Machine-learning estimates, not calculations

With ML-HSE06 hybrid DFT, we obtain for a H interstitial neighboring an Al atom occupying a C lattice site in 3C-silicon carbide an association energy ((Al_C-H_i)^{1+} formed from Al_C^{0} + H_i^{1+}, isolated defects minus complex) of 1.06 eV.
With surrogate HSE06 hybrid DFT, we obtain for a H interstitial neighboring a substitutional Ni impurity in c-silicon an association energy ((Ni_Si-H_i)^{1+} formed from Ni_Si^{0} + H_i^{1+}, isolated defects minus complex) of 1.13 eV.